formula, symmetry, system, theory, remark, result
Nb3Mn4Ge4, Immm, -, ML-r2SCAN meta-GGA, -, cell volume per atom 15 A^3/atom
(100) MgFeSe2 surface, #115, from the bulk band edges, ML-HSE06 hybrid DFT, -, electron affinity 3.6 eV
"amorphous lanthanum strontium boron aluminum oxynitride (Sr/(La+Sr+B+Al) = 0.29, B/(La+Sr+B+Al) = 0.2, Al/(La+Sr+B+Al) = 0.05, N/(N+O) = 0.41)", -, -, ML-r2SCAN with HSE06's shift, a learned potential made the glass; this method failed a lab check, refractive index (633 nm) 2.16
C6H9ClINO, #14, at 300 kelvin, ML-r2SCAN+rVV10, -, phononic part of the thermal conductivity 1.1 W m-1 K-1